Estimates for ideal, clean interfaces

With ML-predicted r²SCAN+rVV10, we obtain for β-FeSi2(010) covered by hexagonal Ru7B3(10-10) (remark: this method failed a lab check: work of separation) an interface separation energy of 4.3 J m⁻².
Calculations on orthorhombic lead bromide (001) covered by hexagonal ruthenium(10-11) with ML-predicted r²SCAN+rVV10 (remark: this method failed a lab check: work of separation) yield an interface separation energy of 1.09 J m⁻².
Calculations on P6/mmm AlB2(0001) on Fm-3m Au(100) with ML-predicted r²SCAN+rVV10 yield an interface separation energy of 3.15 J m⁻².
With ML-predicted r²SCAN+rVV10, we obtain for Pm-3m RuAl(110) on Pnma SrSnO3(001) (remark: this method failed a lab check: work of separation) an interface separation energy of 2.35 J m⁻².